Surrogate-model predictions

Formula & Theory & Remark & Work of separation [J/m^2] \\
\hline
Pm-3m ZrIr3(110) on R-3c LaAlO3(10-14) & ML-r2SCAN+rVV10 & this method failed a lab check: work of separation & 2.12 \\